Machine-learning estimates, not calculations

Ba₃SnO(110) covered by Os(0001)
functional: surrogate r²SCAN+rVV10
work of separation: 1.35 J/m²

I4/mmm NbGa3(001) on I4/mmm TiAl3(001)
functional: surrogate r²SCAN+rVV10
work of separation: 4.18 J/m²

CaAgAs(10-10) covered by Ru(10-10)
functional: surrogate r²SCAN+rVV10
remark: this method failed a lab check: work of separation
work of separation: 3.1 J/m²

V₃B₄(001) covered by Ag(100)
functional: surrogate r²SCAN+rVV10
work of separation: 3.52 J/m²

NbGa₃(001) covered by Mg(10-10)
functional: surrogate r²SCAN+rVV10
work of separation: 2.23 J/m²

Pbcn Mo2C(010) on P3121 AlPO4(10-10)
functional: surrogate r²SCAN+rVV10
remark: this method failed a lab check: work of separation
work of separation: 1.5 J/m²

ZnSnAs₂(100) covered by CuAu(001)
functional: surrogate r²SCAN+rVV10
remark: this method failed a lab check: work of separation
work of separation: 2.08 J/m²

NdGa₂(10-11) covered by RuO₂(101)
functional: surrogate r²SCAN+rVV10
work of separation: 2.95 J/m²

Zr-terminated ZrB₂(0001)–TiAl(101) interface
functional: surrogate r²SCAN+rVV10
remark: this method has passed no lab check, and failed one on pairs that react
work of separation: 3.82 J/m²

Th(100) covered by NbP(001)
functional: surrogate r²SCAN+rVV10
work of separation: 3.31 J/m²

BaAg₂(011) covered by Sn(100)
functional: surrogate r²SCAN+rVV10
work of separation: 1.12 J/m²

P-6m2 NbN(10-10) on Pm-3m HoMg(110)
functional: surrogate r²SCAN+rVV10
work of separation: 3.15 J/m²